Machine-learning estimates, not calculations

Calculations on Cmcm KCuO₂(010) covered by P6₃mc ZnO(101̄0) with estimated r2SCAN+rVV10 yield a work of separation of 0.43 J/m2.
With estimated r2SCAN+rVV10, we obtain for P6₃/mmc Ti(0001) covered by Pm3̄m TbMg(111) a work of separation of 2.64 J/m2.
With estimated r2SCAN+rVV10, we obtain for Pm3̄m LuPd(111) covered by Fm3̄m HoAs(100) a work of separation of 1.81 J/m2.
With estimated r2SCAN+rVV10, we obtain for Pm3̄m LuMg(110) covered by Cmcm ScSi(111) a work of separation of 2.14 J/m2.
With estimated r2SCAN+rVV10, we obtain for P2₁2₁2₁ GeF₂(100) covered by P6₃/mmc NiSb(101̄0) (remark: this method failed a lab check: work of separation) a work of separation of 0.51 J/m2.
With estimated r2SCAN+rVV10, we obtain for R3m InSe(0001) on Fm-3m GeTe(111) a work of separation of 0.37 J/m2.
Calculations on P4₃2₁2 ZnP₂(001) covered by P6₃/mmc Be(101̄0) with estimated r2SCAN+rVV10 (remark: this method failed a lab check: work of separation) yield a work of separation of 1.31 J/m2.
With estimated r2SCAN+rVV10, we obtain for Fm-3m VN(100) on I4/mmm SrGa4(112) a work of separation of 1.04 J/m2.
Calculations on P63/mmc Cr2AlC(0001) on P213 OsSi(100) with estimated r2SCAN+rVV10 (remark: this method failed a lab check: work of separation) yield a work of separation of 5.3 J/m2.
With estimated r2SCAN+rVV10, we obtain for P6₃/mmc Dy(101̄0) covered by Fd3̄m LiGa(111) a work of separation of 1.7 J/m2.
With estimated r2SCAN+rVV10, we obtain for Pm-3n Nb3Sn(110) on Pnma LaGaO3(001) (remark: this method failed a lab check: work of separation) a work of separation of 2.88 J/m2.
Calculations on TiAl(101) bonded to CaTiO₃(100) (orthorhombic perovskite type) with estimated r2SCAN+rVV10 (remark: this method failed a lab check: a work of adhesion's change between two substrates) yield a work of separation of 1.88 J/m2.
Calculations on P3̄m1 ZrSe₂(0001) covered by Cmcm LaRh(010) with estimated r2SCAN+rVV10 (remark: this method failed a lab check: work of separation) yield a work of separation of 1.15 J/m2.
With estimated r2SCAN+rVV10, we obtain for Pm3̄m MgPd(110) covered by P3̄m1 TiTe₂(0001) a work of separation of 1.19 J/m2.
Calculations on P4̄m2 InGaSb₂(001) [zincblende (100)] covered by Fm3̄m DyH₂(111) with estimated r2SCAN+rVV10 (remark: this method failed a lab check: work of separation) yield a work of separation of 1.2 J/m2.
Calculations on P4mm BaTiO₃(100) covered by P4₂/mnm RuO₂(100) with estimated r2SCAN+rVV10 (remark: this method failed a lab check: work of separation) yield a work of separation of 0.95 J/m2.